None of the values below was calculated or measured; each is a machine-learned estimate of what the named method would yield. Some random noise has been added.

Checked the ML-predicted HSE06 complex binding energy (sum of the two neutral formation energies minus that of the neutral pair) for the 1NN complex of interstitial Sc with an interstitial F atom in silicon and got 1.5 eV.
With the ML-predicted HSE06 functional, the pair binding energy (neutral charge states, negative if unbound) for Si containing a single As atom replacing Si and Ru on a host lattice site as nearest neighbours works out to 1.2 eV.
The ML-predicted HSE06 result for the overall cluster binding energy (all species neutral, positive when more stable than the fully separated parts) of a vacancy decorated with two Ga and one S on adjacent substitutional sites in Ge is about 4.6 eV.
For reference, the ML-predicted r2SCAN best-site segregation energy for the CoSi2/Si(111) heterointerface hosting Sc at an interstitial site (remark: an idealized interface) is -0.54 eV.
System: the Nb(110)/anti-CdI2-type Ta2C(0001) boundary decorated with F impurities at 3.0e14 cm⁻² (remark: not checked against measurements); functional: ML-predicted r2SCAN; relaxed separation work (lower of the values for leaving the impurity on the film or on the substrate): 3.62 J/m².
For Al at a site normally held by Si as a nearest neighbour of Se on the N sublattice in Si3N4, the ML-predicted HSE06 neutral complex binding energy is 5.1 eV.
As for the Al(111)/C49-type HfSi2(101) stack with H at 1.00 monolayer coverage between the layers (remark: this method has passed no lab check, and failed one on pairs that react), the relaxed work of separation with ML-predicted r2SCAN+rVV10 comes out at 0.9 J/m².
Our ML-predicted HSE06 estimate of the pair binding energy (energy of the isolated neutral defects minus that of the neutral pair) for S at a site normally held by C in the first coordination shell of Au on the Si sublattice in SiC (P63mc) is 3.9 eV.
ML-predicted r2SCAN segregation energy per atom (most stable interface position minus a position inside the semiconductor) for substitutional S on the Ge site at the plane of contact between Ir2Si (Co2Si type) and Ge(110) (remark: an idealized interface): -2.3 eV.
If you need the neutral complex binding energy for a defect pair in zinc-blende GaSb with a single Pt atom replacing Ga next to Na at an interstitial site, ML-predicted HSE06 gives 0.8 eV.
We report the ML-predicted HSE06 pair binding energy (neutral charge states, negative if unbound) for one Sb atom in place of a host Si atom immediately neighbouring S at a site normally held by Ge in SiGe (F-43m) as about 1.18 eV.
Within ML-predicted r2SCAN, the segregation energy for an interstitial B atom at the junction of PdGa and Si(111) (remark: an idealized interface) comes to -2.5 eV.
For the interfacial work of separation of Pt3Sn(111) in contact with rutile-type MgF2(101) across an interface containing Zr impurities at 9.8e14 cm⁻² (remark: not checked against measurements), ML-predicted r2SCAN yields about 1.1 J/m2.
